# ML estimates for materials that may not exist

Calculations on orthorhombic manganese beryllium cadmium sulfide (Mn12Be2CdS15) (Aem2, orthorhombic) with ML-HSE06+D3 yield a predicted band-gap energy of 2.90 eV.
Calculations on a single Sr ↔ La site swap in tetragonal strontium lanthanum cobalt sulfide (SrLaCo2S6) (P4/mmm, tetragonal) (charge: 0) with ML-r2SCAN+U yield a ΔE for site exchange of a nearby atom pair of 0.23 eV.
With ML-r2SCAN meta-GGA, we obtain for monoclinic vanadium gadolinium platinum oxide (V2GdPtO6) (P21/c, monoclinic) a compression modulus of 204 GPa.
With ML-r2SCAN+rVV10, we obtain for dilute-limit Co incorporation in rhombohedral elemental antimony (Sb) (R-3m, rhombohedral) an enthalpy of dissolution of the solute from its elemental form of 1.56 eV.
Calculations on dilute-limit Rh incorporation in A15 molybdenum with ML-r2SCAN meta-GGA yield an enthalpy of dissolution of the solute from its elemental form of -0.21 eV.
Calculations on hexagonal Hf5Ge3(0001)/FeB-type zirconium monogermanide (001) with ML-r2SCAN+rVV10 (remark: this method failed a lab check) yield an interfacial work of separation of 3.03 J m⁻².
With ML-r2SCAN+U, we obtain for HfSnFe2Cl6 (R3) (at 300 K) an isotopically pure lattice thermal conductivity of 0.75 W/mK.
With ML-r2SCAN+rVV10, we obtain for the FeB-type titanium monosilicide (110)–titanium nitride (001) interface (remark: this method failed a lab check) an interfacial work of separation of 1.66 J m⁻².
With ML-r2SCAN meta-GGA, we obtain for Ga in Ag at 850 K a free energy change per solute atom on segregation from the bulk to grain boundaries of -0.19 eV.
With ML-r2SCAN+rVV10, we obtain for Rh(001) on BaWO4(001) (scheelite structure) (remark: this method failed a lab check) an interfacial work of separation of 0.98 J m⁻².
With ML-r2SCAN meta-GGA, we obtain for monoclinic rubidium bismuth actinium oxide (Rb2BiAcO4) (C2, monoclinic) a predicted band-gap energy of 2.80 eV.
With ML-r2SCAN+rVV10, we obtain for Si15H12FN3Cd (P21) an average electron effective mass of 1.21 m_e.